Compound; Space group; Case; Theory; Remark; Result
CdSe(10-10) covered by Zr2Ni; -; -; ML-r²SCAN with HSE06 band edges; this method failed a lab check; electron Schottky barrier -0.26 eV
Ta3Hf; Pm-3n; (321) surface; ML-r2SCAN meta-GGA; -; surface energy per unit area 2.37 J m-2
LaSb3O9; P21/m; -; ML-DD-RSH-CAM with spin-orbit coupling; -; predicted band gap 5.07 eV
NiSn2Sb3P18; Pnma; -; ML-r²SCAN+rVV10; -; Drude plasma frequency 1.55 eV
Tl2SrF4; I4/mmm; -; ML-HSE06 hybrid DFT; -; predicted band gap 4.59 eV
rhombohedral V3N2; R-3m; -; ML-r2SCAN meta-GGA; without LO-TO splitting; highest phonon wavenumber at q = 0 (without LO–TO splitting) 646 cm^-1
orthorhombic KAlSiTe4; P2_12_12_1; -; ML-r2SCAN meta-GGA; -; predicted band gap 1.67 eV
Ca8Pd3S2; Cmmm; -; ML-r2SCAN meta-GGA; -; predicted band gap 0.00 eV
tetragonal CaTl2F8; I-4; -; ML-r2SCAN meta-GGA; -; CBM effective mass 0.56 m_0
(100) orthorhombic Ba2La3NpPS10 surface; Cmc2_1; from the bulk band edges; ML-r2SCAN meta-GGA; -; ionization potential (IP) 4.40 eV
NbIr gate electrode on amorphous SiO2; -; -; ML-r2SCAN meta-GGA; "a learned potential made the glass; this method failed a lab check"; WF_eff 4.09 eV
monoclinic Zn2MnSbO6; P2_1/m; -; ML-r²SCAN+U and HSE06; -; static εr 18.4